Estimated by a model fitted to DFT

Calculations on a Fm-3m NdTe(100)/Pnma ThSe2(001) junction with ML-estimated r2SCAN+rVV10 (remark: this method failed a lab check: work of separation) yield a work of separation W_sep of 0.86 J m⁻². Calculations on an I4/mcm TiSb2(110)/I4/mcm Hf2Si(001) junction with ML-estimated r2SCAN+rVV10 yield a work of separation W_sep of 2.94 J m⁻².